According to ML-r2SCAN+rVV10, Sc3NbP2S6O6 (P2221, no. 17) has a vibrational contribution to the free energy at 50 K of 66 meV atom⁻¹. At the ML-r2SCAN level, Sr3Sc3Ag2Te9Au (C2/m, no. 12) shows a r2SCAN-calculated gap in the absence of spin-orbit effects of 0.5 eV. According to ML-r2SCAN, Zn3Pd2Pt3 (Cmcm, no. 63) has a density of states at the Fermi level with spin-orbit coupling of 0.39 per eV per atom. According to ML-r2SCAN+rVV10, As3SbTe3 (R-3) has an estimated minimum direct band gap with spin-orbit coupling of 0.5 eV. At the ML-r2SCAN level, Rh5Al2SiB2 (P4/mbm) shows a Fermi-level density of states of 0.23 per eV per atom. According to ML-r2SCAN, Cu2RuO3 (C2/m, no. 12) has a density of 6.6 g/cc. According to ML-r2SCAN, Tc(TeO3)2 (Pa-3, no. 205) has a modulus of hydrostatic compression of 42 GPa. According to ML-r2SCAN+rVV10, CaPdC2 (P1) has a total magnetic moment per atom of 0.00 μ_B/atom.